Estimates, from a fitted model

compound | ML-estimated electronic dielectric constant
Sr3Be6Zn6Sb10: 13.1
Na2ZnSi2S6: 4.12
In0.68Ga0.32N (P6_3mc): 6.2
Li13N3Cl4: 3.28
Al0.92In0.08N (P63mc): 4.30
La2MnCdO6: 5.3
Eu3P2O8: 3.33
Ba2Zn2Bi12O22: 5.6